Estimates, from a fitted model

# ML-estimated lattice parameter [Å]; ML-estimated temperature of fusion [K]; ML-estimated ΔH_f [eV/atom]; ML-estimated polycrystalline bulk modulus [GPa]
Si0.04Bi1.94Ge1.55Te5 (P-3m1): 4.57, 795, -0.21, 37
PrCoCd (P-62m): 7.4, 998, -0.20, 63
P2Se2O3 (I-4c2): 9.5, 490, -1.21, 12
Zr2Ge (I4/mcm): 6.7, 2460, -0.84, 120
YNi1.75Ga3.25 (P6/mmm): 7.4, 1372, -0.60, 110
Nb0.68Ti0.32N (Fm-3m): 4.46, 2877, -1.39, 290
BiCuMoO6 (P312): 5.04, 1191, -1.47, 80
EuMnSn (P4/nmm): 4.61, 1356, -0.51, 44